Output of a DFT surrogate (not first-principles results).

With ML-r²SCAN, we obtain for Al2ScHoSe4 (C2/m) (300 K) a κL along c of 2.02 W/mK. Calculations on NiRbF4 (C2/c) (300 K) with ML-r2SCAN+U yield a κL along c of 1.64 W/mK. With ML-r²SCAN, we obtain for AgSnO(VO4) (C2/c) (at 300 K) a κL along c of 1.67 W/mK. With ML-r2SCAN+rVV10, we obtain for PuCu2Li2S4 (C2/m) (300 K) a κL along c of 1.91 W/mK. Calculations on lithium strontium phosphate (Cmcm) (300 K) with ML-r2SCAN+U yield a κL along c of 4.5 W/mK. Calculations on GaRhO3 (P63cm) (300 K) with ML-r²SCAN yield a κL along c of 35.4 W/mK. With ML-r2SCAN+rVV10, we obtain for Sc2CaSe4 (C2/m) (300 K) a κL along c of 3.9 W/mK. Calculations on TlErSe2 (R-3m) (at 300 K) with ML-r2SCAN+rVV10 yield a κL along c of 1.27 W/mK. With ML-r2SCAN+U, we obtain for MoYO4 (I41/amd) (300 K) a κL along c of 7.7 W/mK. Calculations on PbAsO5P (P-1) (300 K) with ML-r²SCAN yield a κL along c of 1.44 W/mK. Calculations on RbGa3S2O6F6 (P63mc) (300 K) with ML-r²SCAN yield a κL along c of 0.67 W/mK. Calculations on VCr2InO6 (R3) (300 K) with ML-r2SCAN+U yield a κL along c of 13.6 W/mK. With ML-r²SCAN, we obtain for AlBa3N3 (P21/c) (300 K) a κL along c of 1.31 W/mK. Calculations on ordered Sn0.5Si0.5Se2 (P-42c) (300 K) with ML-r2SCAN+rVV10 yield a κL along c of 1.62 W/mK. Calculations on GaNdSrB4O10 (Cc) (300 K) with ML-r²SCAN yield a κL along c of 2.88 W/mK. Calculations on Sb4O7 (P-1) (300 K) with ML-r²SCAN yield a κL along c of 1.78 W/mK.